According to ML-DFT-r2SCAN, Ba$_{3}$SrP$_{2}$N$_{6}$ (P-3m1, No. 164) has a m*$_{h}$,∥c of 5.0 m_0.